# Values estimated by a neural network

tetragonal Cs2CrO4 (No. 139), O vacancy migration, ion charge: -2, path: the easiest / ML-HSE06 on a learned potential's paths / migration barrier: 0.59 eV
orthorhombic K2AsP2(011) (No. 70), from the bulk band edges / ML-r2SCAN meta-GGA / ionization potential: 2.77 eV
monoclinic Rb(NH3)2I (No. 15) / ML-r²SCAN, quasi-harmonic to first order / mean linear thermal expansion at 300 K by r2SCAN: 28.8 10⁻⁶/K
La0.37Ti0.33Bi0.3O1.66 glass / ML-r²SCAN+rVV10 (remark: a learned potential made the glass) / formation energy: -2.96 eV/atom
P6/mmm YGa2(10-11) on Im-3m W(100) / ML-r²SCAN+rVV10 (remark: this method failed a lab check) / work of separation: 3.76 J/m²
amorphous Si33H34B19N14 at 2.510 g/cm³ / ML-r2SCAN meta-GGA (remark: a learned potential made the glass) / static dielectric constant: 13.0
Ru(0001)/CaF2(110) interface / ML-r²SCAN+rVV10 with HSE06 band edges / electron barrier: 4.32 eV
amorphous Si89Mg11 oxynitride with 35% N / ML-r²SCAN+rVV10 (remark: a learned potential made the glass) / density: 2.65 g/cm³
amorphous Te69Zr28Ge3 oxide / ML-r²SCAN+rVV10 (remark: a learned potential made the glass) / density: 5.29 g/cm³
tetragonal Ca4UON4 (No. 87) / ML-r2SCAN meta-GGA / formation energy: -1.82 eV per atom
TiY/a-ZrO2, with 2 interfacial O atoms per nm² / ML-r2SCAN meta-GGA (remark: a learned potential made the glass; this method failed a lab check) / effective work function: 3.50 eV
Ca3Ta/a-Al2O3 / ML-r2SCAN meta-GGA (remark: a learned potential made the glass) / unrelaxed work of separation: 2.85 J/m²
Ni3Bi (Pmmn), (100) surface / ML-r2SCAN meta-GGA / work function: 4.37 eV
InGaAs (43.75% In)/In0.25Al0.6875Ga0.0625As on Ge(110) / ML-HSE06 + SOC (remark: this method failed a lab check) / hole barrier from the first layer into the second: 0.46 eV
Ge0.22Sb0.19B0.52S0.07 glass / ML-r²SCAN+rVV10 (remark: a learned potential made the glass) / Young's modulus: 93 GPa
monoclinic K2LaYTe4 (No. 10) / ML-HSE06 hybrid DFT / electronic permittivity: 5.66
PtInTeO6 (P42nm), (110) surface / ML-r2SCAN meta-GGA / surface energy: 0.57 J/m²
orthorhombic LaCoO3 (No. 33), substitutional N on the O site (NO), in the growth that favours it most / ML-r²SCAN with HSE06 band edges (remark: further charges may be stable) / formation energy with Fermi level in mid gap: 3.06 eV
Re (P63/mmc), dilute Ti solute / ML-r2SCAN meta-GGA / heat of solution from its element: -0.52 eV
Sn0.7Si0.2Zn0.1O1.9 glass / ML-r2SCAN meta-GGA (remark: a learned potential made the glass) / static dielectric constant: 12.3
amorphous Ca0.9Sn0.1O1.1 on monolayer WS2 / ML-r²SCAN with hybrid band edges (remark: a learned potential made the glass; this method failed a lab check) / electron barrier: 2.53 eV
Y4HfSi7Ir6Au2 (P-1) / ML-r2SCAN meta-GGA / formation energy: -1.04 eV per atom
monoclinic Sr2SiO4 (No. 11) / ML-r2SCAN meta-GGA / mean electron effective mass: 0.47 electron masses
monoclinic Hg2TeO4 (No. 14) / ML-G0W0 with spin-orbit coupling / predicted band gap: 3.04 eV
amorphous Te51Nb28Ti11Hf10 oxide / ML-r2SCAN meta-GGA (remark: a learned potential made the glass) / static dielectric constant: 22.8
tantalum lanthanum oxynitride glass (La/(Ta+La) = 0.11, N/(N+O) = 0.29) / ML-HSE06 hybrid DFT (remark: a learned potential made the glass) / predicted gap with tail states: 3.39 eV
amorphous Ga27Sb15Ag58 / ML-r²SCAN+rVV10 (remark: a learned potential made the glass) / Young's modulus: 52.6 GPa
cubic ordered Ga0.75Al0.25P (No. 215), substitutional Pd on the Ga site (PdGa) / an ML model of the study of a defect (r²SCAN, against HSE06's band edges) (remark: further charges may be stable) / defect's formation energy in mid-gap, under the growth that favours it: 2.12 eV
orthorhombic BaBeTh2N4(110) (No. 63) / ML-r²SCAN+rVV10 / surface energy: 1.11 J/m²
monoclinic TaO2(111) (No. 15), from the bulk band edges / ML-r2SCAN meta-GGA / ionization potential: 4.14 eV
IrTe2–monolayer ZrSe2 interface / ML-r²SCAN+rVV10 with HSE06 band edges (remark: this method failed a lab check) / electron barrier: 0.26 eV
AlN(10-10)–Au3Cu interface / ML-r2SCAN meta-GGA / interface energy: 1.92 J/m²